ML estimates (not simulated directly)

At the ML-r²SCAN+rVV10 level, a film of Ca3BiN(100) [Pm-3m] on SrSb2O6(10-11) [P-31m] (remark: this method failed a lab check) shows a work of separation of 1.99 J m⁻². At the ML-r²SCAN level, Sr2MgZrS5 (Cmc2_1, no. 36) shows a compression modulus of 46.4 GPa. According to ML-r²SCAN+rVV10, a-Hf0.63Y0.37O1.1N0.47 (remark: a learned potential made the glass) has a formation energy per atom (E_form) of -3.14 eV/atom. According to ML-r²SCAN+rVV10, NpTe3 (Fm-3c, no. 226) has a shear modulus G of 20.6 GPa.